rhombohedral Sc4CuZnAl2 (R-3m) / ML-r2SCAN / spectral reflectance R(λ) at 450 nm: 48.0 %
tetragonal YHf2Zn5Ga4 (I4/mmm) / ML-r2SCAN / spectral reflectance R(λ) at 450 nm: 54.0 %
Y5IrPd2 (Pbam) / ML-r2SCAN / spectral reflectance R(λ) at 450 nm: 41.0 %
La5Ru2Pd2 (Cmce) / ML-r2SCAN / spectral reflectance R(λ) at 450 nm: 55.4 %
Y8Si5As (I-4) / ML-r2SCAN / spectral reflectance R(λ) at 450 nm: 39.7 %
tetragonal Mg3TaIn4Ru5Rh (I4/mmm) / ML-r2SCAN / spectral reflectance R(λ) at 450 nm: 48.0 %
trigonal Hf2Pd3Au (P-3m1) / ML-r2SCAN / spectral reflectance R(λ) at 450 nm: 38.7 %
rhombohedral SrAl2Cu9Si4Ag7 (R3) / ML-r2SCAN / spectral reflectance R(λ) at 450 nm: 56.6 %
InAl7Sn2 (C2) / ML-r2SCAN / spectral reflectance R(λ) at 450 nm: 86.2 %
Na2GaSi2Rh (P4/nmm) / ML-r2SCAN / spectral reflectance R(λ) at 450 nm: 44.9 %
tetragonal Mg4Al (I4/m) / ML-r2SCAN / spectral reflectance R(λ) at 450 nm: 90.1 %
W5Nb3 (P42/n) / ML-r2SCAN / spectral reflectance R(λ) at 450 nm: 54.5 %